Estimated by a model fitted to DFT

- Pm-3m ZrRh3(100) on I4/mmm La2BiO2(103): ML-r2SCAN+rVV10 work of separation 2.24 J/m²
- P63/mmc Sr(10-11) on P21/m Ta2Se3(10-1): ML-r2SCAN+rVV10 work of separation 1.27 J/m²
- Pmn2_1 Cu2CdSiSe4(010) with a Pm-3m RuAl(100) overlayer: ML-r2SCAN+rVV10 (remark: this method failed a lab check: work of separation) work of separation 2.74 J/m²
- P2/c ZnWO4(110) with a P-3m1 SnS2(0001) overlayer: ML-r2SCAN+rVV10 work of separation 0.22 J/m²
- P-4m2 CdZnTe2(100) [zincblende (110)] with a Fm-3m Cu(110) overlayer: ML-r2SCAN+rVV10 (remark: this method failed a lab check: work of separation) work of separation 1.56 J/m²
- Al(111) on BeAl2O4(100) (olivine structure): ML-r2SCAN+rVV10 (remark: this method failed a lab check: a work of adhesion's change between two substrates) work of separation 1.43 J/m²
- I4/mcm Pt3Ge(101) on Im-3m Nb(110): ML-r2SCAN+rVV10 work of separation 4.69 J/m²
- P4/mmm MnGa(001) with an I4/mcm Hf2Ge(112) overlayer: ML-r2SCAN+rVV10 work of separation 3.46 J/m²
- Pmmn Cu3Ge(001) with a P6_3/mmc Sr(10-11) overlayer: ML-r2SCAN+rVV10 work of separation 1.96 J/m²
- P-62m SrAs(10-10) with a R3m MoS2(0001) overlayer: ML-r2SCAN+rVV10 work of separation 0.68 J/m²
- Fd-3m C(111) with a P-3m1 SrMg2Bi2(10-11) overlayer: ML-r2SCAN+rVV10 work of separation 1.48 J/m²
- Im-3m Mo(110) on P6222 CrSi2(10-10): ML-r2SCAN+rVV10 (remark: this method failed a lab check: work of separation) work of separation 4.7 J/m²
- R-3 BaSnF6(01-12) with a Pm-3n Mo3Ga(110) overlayer: ML-r2SCAN+rVV10 (remark: this method failed a lab check: work of separation) work of separation 2 J/m²
- P4_2/mnm TiO2(100) with a Cmcm YGe(010) overlayer: ML-r2SCAN+rVV10 (remark: this method failed a lab check: work of separation) work of separation 1.69 J/m²
- Pm-3n Nb3Sn(111) with a Fd-3m PrPt2(100) overlayer: ML-r2SCAN+rVV10 work of separation 3.48 J/m²
- Fm-3m PbS(100) with a P4/mmm MnGa(001) overlayer: ML-r2SCAN+rVV10 (remark: this method failed a lab check: work of separation) work of separation 1.84 J/m²
- Pm-3m TiRe(100) on R-3c Ti2O3(11-20): ML-r2SCAN+rVV10 work of separation 3.07 J/m²
- P63/mmc V2AlC(0001) on P-3m1 MgBe2N2(0001): ML-r2SCAN+rVV10 (remark: this method failed a lab check: work of separation) work of separation 3.92 J/m²
- P-3m1 CaCd2As2(0001) on F-43m GaSb(111)A: ML-r2SCAN+rVV10 work of separation 0.67 J/m²
- P6_3/mmc Er(10-10) with a Fm-3m Co2FeAl(111) overlayer: ML-r2SCAN+rVV10 work of separation 4 J/m²
- Immm V3B4(001) on P-6m2 MoP(0001): ML-r2SCAN+rVV10 work of separation 5.38 J/m²
- I4/mmm TiAl3(101) on C2/m Pt3Si(110): ML-r2SCAN+rVV10 work of separation 4.1 J/m²
- R-3c IrF3(01-12) with a C2/m CoGe(100) overlayer: ML-r2SCAN+rVV10 (remark: this method failed a lab check: work of separation) work of separation 1.74 J/m²
- Fm-3m NaBr(100) with a P4/nmm BaHfN2(001) overlayer: ML-r2SCAN+rVV10 work of separation 0.65 J/m²
- P6/mmm BaAg5(10-10) with a Pm-3m TiRu(100) overlayer: ML-r2SCAN+rVV10 work of separation 2.6 J/m²
- P4/nmm NdOBr(001) with a Pnnm CuSe2(101) overlayer: ML-r2SCAN+rVV10 (remark: this method failed a lab check: work of separation) work of separation 0.23 J/m²
- P6_3/mmc InSe(0001) with a P6_3/mmc Mg(10-10) overlayer: ML-r2SCAN+rVV10 (remark: this method failed a lab check: work of separation) work of separation 0.39 J/m²
- P6_3/mmc AlTi4N3(0001) with a Cmcm ZrTe5(010) overlayer: ML-r2SCAN+rVV10 work of separation 2.17 J/m²
- Cmcm AgCuS(110) with an I-42m Cu2CdSnS4(001) overlayer: ML-r2SCAN+rVV10 work of separation 0.6 J/m²
- I222 Ag2BaSnSe4(001) with an I4_1/a SrMoO4(101) overlayer: ML-r2SCAN+rVV10 work of separation 0.37 J/m²
- P-6m2 WC(10-10) with a Fd-3m SrPd2(100) overlayer: ML-r2SCAN+rVV10 work of separation 3 J/m²
- Cmcm CaAg(010) with a P6_3/mmc Tl(0001) overlayer: ML-r2SCAN+rVV10 work of separation 1.13 J/m²